| Crystal | Symmetry | System | Method | Vacuum work function [eV] |
|---|---|---|---|---|
| ZrW₂N₄ (zirconium tungsten nitride) | Pnnm | (100) surface plane | ML-r2SCAN | 2.78 |